# ML estimates for real and hypothetical materials (not simulated directly)

With ML-r2SCAN+rVV10, we obtain for the RbLaO2(10-14)/NaCl(100) interface a shortest distance across of 2.36 Å. With ML-r2SCAN+rVV10, we obtain for P-3m1 PtTe2(0001) on Pm-3m ScF3(110), fit 2 a shortest distance across of 3.02 Å. With ML-r2SCAN+rVV10, we obtain for the CsPbCl3(110)/rhombohedral GeTe(11-20) interface a shortest distance across of 2.63 Å. With ML-r2SCAN+rVV10, we obtain for the GaSb(110)/Te2SO7(010) interface a shortest distance across of 2.19 Å. Calculations on P2/c InNbO4(110) on P63mc AlN(10-10) with ML-r2SCAN+rVV10 yield a shortest distance across of 1.79 Å. With ML-r2SCAN+rVV10, we obtain for the AgInTe2(001)/LiTa3O8(010) interface a shortest distance across of 2.18 Å. With ML-r2SCAN+rVV10, we obtain for Fm-3m Rh(110) on Pnma LaYO3(001) a shortest distance across of 2.01 Å. With ML-r2SCAN+rVV10, we obtain for the KF(100)/NaBr(100) interface a shortest distance across of 2.41 Å. Calculations on P-31m Ta2N(11-2-1) on I41md NbP(001), fit 2 with ML-r2SCAN+rVV10 yield a shortest distance across of 2.27 Å. With ML-r2SCAN+rVV10, we obtain for F-43m AgI(111)B on Fd-3m Bi2Sn2O7(110) a shortest distance across of 2.23 Å. With ML-r2SCAN+rVV10, we obtain for Pm-3m HoHg(100) on P63/mmc Hf3Al3C5(0001) a shortest distance across of 2.76 Å. Calculations on the MgB4(100)/Cu2MgGeSe4(001) [I-42m] interface with ML-r2SCAN+rVV10 yield a shortest distance across of 2.12 Å.